Surrogate-model predictions

At the ML-predicted HSE06 level, the Nb_Ge-Cu_i pair in α-Ge shows a binding energy (positive if they attract) (Fermi level at the valence band's top) of 0.01 eV.
At the surrogate HSE06 level, P occupying one Ge site and Li occupying one Ge site on neighbouring sites in rutile GeO2 shows a binding energy of the complex formed via Li_Ge(+1) + P_Ge(+1) → Li_Ge–P_Ge(+2) of 0.51 eV.
According to ML-estimated HSE06, C substituting for In paired with a Mo_Ga substitution in CuAu-I ordered InGaAs2 (an ordered alloy) has a reaction energy gain for C_In(+1) + Mo_Ga(0) → C_In–Mo_Ga(+1) of 0.18 eV.
According to estimated HSE06, Ca substituting for Ga and one Ta atom in place of a host Ga atom side by side in monoclinic Ga2O3 has a binding energy (positive if they attract) (between neutral defects) of 3.62 eV.
At the surrogate HSE06 level, a complex of Lu in place of one Hf atom and interstitial N in monoclinic HfO2 shows a neutral complex dissociation energy of 2.58 eV.
According to estimated HSE06, Ba on the Be sublattice paired with the O-on-Be substitution at nearest-neighbour distance in wurtzite BeO has a binding energy (attraction positive) for Ba_Be(0) + O_Be(-2) → Ba_Be–O_Be(-2) of 2.33 eV.
According to surrogate HSE06, Hf on Mo's site next to Ta on Mo's site in bulk 2H-MoS2 has a fixed-charge binding energy for Hf_Mo(-1) + Ta_Mo(-1) → Hf_Mo–Ta_Mo(-2) of -0.45 eV.
At the ML-estimated HSE06 level, the In_C-V_C pair in 4H-SiC shows a binding energy (positive if they attract) (In_C(-1) + v_C(0) → In_C–v_C(-1)) of 2.29 eV.
According to surrogate HSE06, an extra, interstitial O atom beside Sc on the Zr site in monoclinic ZrO2 has a binding energy for all-neutral constituents of 0.9 eV.
According to surrogate HSE06, the C_O substitutional defect as a nearest neighbour of Ga occupying one Si site in ZrSiO4 (I41/amd) has a complex binding energy with E_F at mid-gap of 0.76 eV.
According to surrogate HSE06, F on P's site next to P on In's site in zinc-blende InP has a binding energy (Fermi level at the valence band's top) of -0.22 eV.
At the ML-estimated HSE06 level, the nearest-neighbour configuration of Re occupying one Si site and C substituting for O in orthorhombic Si2N2O shows a pair binding energy (C_O(+1) + Re_Si(+2) → C_O–Re_Si(+3)) of 1.1 eV.
At the ML-estimated HSE06 level, the Cu_Ga-Mg_Ga pair in cubic GaP shows a binding energy for Cu_Ga(0) + Mg_Ga(-1) → Cu_Ga–Mg_Ga(-1) of 0.13 eV.
According to ML-estimated HSE06, the In_Al-Nb_Al pair in wurtzite AlN has a fixed-charge binding energy (q = +1) of 0.06 eV.
According to estimated HSE06, the La_Y-Zr_Y pair in bixbyite Y2O3 has an energy gain upon La_Y(+1) + Zr_Y(+1) → La_Y–Zr_Y(+2) of -0.04 eV.
At the surrogate HSE06 level, an extra Cr atom between lattice sites as a nearest neighbour of a single Si vacancy in alpha-quartz SiO2 (P3221) shows a binding energy (positive if they attract) (Fermi level at the conduction band's bottom) of 1.87 eV.